A machine-learned model estimated all of the following values to approximate the stated functional; they are not calculations or measurements. Some random noise has been added.

The ML-estimated DFT-HSE06 result for the neutral-interstitial binding energy of one Na atom in an interstitial position bound to the Zn4V complex in Si-I is 2.7 eV.
With exchange and correlation described by ML-estimated DFT-HSE06, the association energy (> 0 is attractive) for neutral defects for Se on O's site next to Se on O's site in theta-Al2O3 (C2/m) is -1.67 eV.
For K(110) bonded to Ta-terminated TaN(0001) (tungsten carbide structure) with an amount of C equivalent to 1/2 ML in between (remark: this method has passed no lab check, and failed one on pairs that react), the relaxed work of adhesion expected from ML-estimated r²SCAN+rVV10 is 1.3 J/m².
Turning to a complex of a ruthenium substitutional on silicon and a barium substitutional on silicon in zinc-blende Si0.5Ge0.5 (F-43m, No. 216, ordered arrangement of the alloy atoms), the ML-estimated DFT-HSE06 binding energy E_b for neutral defects (isolated defects minus complex) amounts to 0.7 eV.
Q: What is the ML-estimated r²SCAN+rVV10 relaxed separation work (lower of the values for leaving the impurity on the film or on the substrate) for the Au(001)/TaB(101) (CrB type) boundary decorated with 10.2 atoms/nm² of Cl (remark: this method has passed no lab check, and failed one on pairs that react)? A: 0.8 J/m².
Estimated incremental binding energy (separate cluster and interstitial minus the combined complex, all neutral) for interstitial Mn added to the As2V cluster in diamond cubic Si (Fd-3m) (ML-estimated DFT-HSE06): 3.0 eV.
At the ML-estimated DFT-r2SCAN level, the work of adhesion (energy per area to part the interface into relaxed surfaces, leaving the impurity where the energy is lower) for an overlayer of Tl(0001) on MgB2(10-11) (aluminium diboride type) with F impurities at 1.4e15 cm⁻² at the buried interface (remark: not checked against measurements) is 0.4 J/m².
Q: What is the ML-estimated DFT-HSE06 overall binding energy for a vacancy decorated with three P on adjacent substitutional sites in diamond-cubic Ge (Fd-3m) (remark: all defects neutral)? A: about 4.15 eV.
If you need the binding energy (cost of moving the two defects far apart, all species neutral) for the B adatom with an added Al atom on top of the layer as its nearest neighbour in ML MoS2, ML-estimated DFT-HSE06 gives 1.4 eV.
The ML-estimated DFT-HSE06 complex binding energy (isolated defects minus complex) for neutral defects for interstitial Na next to interstitial Ti in BN (F-43m) is 3.5 eV.
In the case of an interface holding 9.0 atoms/nm² of S between Na(110) and N-terminated TaN(0001) (tungsten carbide structure) (remark: not checked against measurements), the work of separation (relaxed, with the impurity staying on whichever surface gives the lower energy) from ML-estimated DFT-r2SCAN is 0.1 J/m².
The total cluster binding energy obtained with ML-estimated DFT-HSE06 for a complex of one vacancy and two Sn and one S on adjoining lattice sites in Ge (germanium) (remark: all defects neutral) is 3.15 eV.
For reference, the ML-estimated DFT-r2SCAN segregation energy per atom (most stable interface position minus a position inside the semiconductor) for substitutional Sn at the interface that Si(111) forms with Er (remark: an idealized interface) is -0.25 eV.
Estimated work of separation after relaxation for Al3Sc(111) in contact with AlF3(01-12) (rhombohedral trifluoride type) across an interface containing 4.2 atoms/nm² of Cl (remark: not checked against measurements) (ML-estimated DFT-r2SCAN): about 0.25 J/m².
For the nearest-neighbour configuration of Ag on the Mo sublattice and C at a site normally held by S in ML MoS2, the neutral-pair binding energy (positive when the pair is more stable than its separate neutral parts) expected from ML-estimated DFT-HSE06 is 1.38 eV.
The ML-estimated DFT-r2SCAN prediction for the segregation energy per dopant atom of Ni3Sb on Si(111) with H at an interstitial site at the interface (remark: an idealized interface) is -0.89 eV.
